Properties predicted by machine learning for real and hypothetical materials (not calculations).

ML-r²SCAN, quasi-harmonic to first order run on PdMn3Hf2 (P4332) finished: mean linear thermal expansion coefficient at 300 K from r2SCAN = 10.2 ×10⁻⁶ K⁻¹
ML-r²SCAN+rVV10 with HSE06 band edges run on VTe2/PtS2 monolayer (remark: this method failed a lab check) finished: Φ_Bn = 0.74 eV
ML-r²SCAN+rVV10 run on Al4As2Se3 (Cmc21) finished: ΔH_f = -0.81 eV per atom
ML-r²SCAN run on RbNaLiTlF6 (P21) finished: K_0 = 38.1 GPa
ML-r²SCAN run on SrBiO2Br (P-1) finished: electron effective mass = 1.03 m0
ML-r²SCAN run on Cd2P2O7 (C2/m) finished: m_h* = 1.77 m0
ML-r²SCAN+rVV10 run on YKS2 (R-3m), (01-12) facet, from the bulk band edges finished: ionisation energy = 5.17 eV
ML-r²SCAN run on Ca4Mn13N4 (Cmmm) finished: ΔH_f = -0.40 eV per atom
ML-r²SCAN run on RuSbAs (Pmn21) finished: electronic contribution to the dielectric constant = 21.3
ML-r²SCAN+rVV10 run on AlBeAgTe3 (Cc), (11-1) facet finished: ionisation energy = 5.46 eV
ML-r²SCAN+rVV10 with HSE06 band edges run on Pm-3m FeCo(110) on P4mm BaTiO3(100) (remark: this method failed a lab check) finished: Φ_Bn = 0.28 eV
ML-r²SCAN run on Au6PdTi2 (C2/m) finished: ΔH_f = -0.36 eV per atom